formula & symmetry & case & method & remark & result \\
\hline
monoclinic LiAlAs$_2$O$_7$ & No. 5 & Sn$_\text{O}$ & ML-HSE06 & further charges may be stable & E(+/0) - E$_{VBM}$ 3.64 eV \\
(0001) hexagonal Si$_3$Sb surface & No. 194 & - & ML-r2SCAN & - & surface energy 0.14 J/m² \\
Ru (10-11)–monolayer GaS interface & - & - & ML-r²SCAN+rVV10 & - & unrelaxed separation energy per unit area 1.32 J/m² \\
InAs channel with a Si$_{0.8}$Al$_{0.2}$N$_{1.27}$ dielectric & - & - & ML-r²SCAN with hybrid band edges & a learned potential made the glass; this method failed a lab check & conduction band offset (Si$_{0.8}$Al$_{0.2}$N$_{1.27}$ relative to InAs) 3.13 eV \\
In$_{0.4375}$Ga$_{0.5625}$As$_{0.375}$Sb$_{0.625}$/In$_{0.1875}$Al$_{0.8125}$As heterojunction on InAs$_{0.875}$P$_{0.125}$(110) & - & - & ML-HSE06 + spin-orbit coupling & this method failed a lab check & hole barrier from In$_{0.4375}$Ga$_{0.5625}$As$_{0.375}$Sb$_{0.625}$ into In$_{0.1875}$Al$_{0.8125}$As 0.73 eV \\
hexagonal Zr$_6$AuSn$_2$ & No. 189 & - & ML-r2SCAN & - & bulk modulus K 116 GPa \\
bilayer of Pd$_5$AlI$_2$ & - & - & ML-r²SCAN+rVV10 & this method failed a lab check & work of separation W$_{sep}$ 0.385 J/m² \\
CuPd (110)/KMgF$_3$ (110) interface & - & - & ML-r²SCAN+rVV10 & this method failed a lab check & W$_{sep}$ 0.58 J/m² \\
orthorhombic YNi$_5$P$_2$ & No. 71 & - & ML-PBEsol + spin-orbit coupling & - & bulk resistivity at room temperature 37.7 μΩ·cm \\
Ge$_{41}$P$_{23}$Te$_{20}$Se$_{16}$ glass (at.%) & - & - & ML-r²SCAN+rVV10 & a learned potential made the glass & modulus of elasticity 34.5 GPa \\
monoclinic Ba$_2$Pt$_3$O$_8$ & No. 12 & - & ML-r2SCAN & - & ion-clamped dielectric constant 5.49 \\
monoclinic RbInS & No. 12 & - & ML-r2SCAN & without LO-TO splitting & highest-frequency Γ mode without LO–TO splitting 255 1/cm \\
trigonal BaSr$_3$Ti$_9$O$_{22}$ & No. 147 & - & ML-r2SCAN & - & ΔE$_f$ -3.39 eV per atom \\
Al2RhO5 & P4/mmm & (100) surface & ML-r²SCAN+rVV10 & - & surface energy 1.52 J/m² \\
Au (100)–monolayer ZrS$_2$ interface & - & - & ML-r²SCAN+rVV10 & - & unrelaxed separation energy per unit area 0.73 J/m² \\
(10-12) trigonal GaCeI$_6$ surface & No. 163 & - & ML-r²SCAN+rVV10 & - & VBM depth below vacuum 6.13 eV \\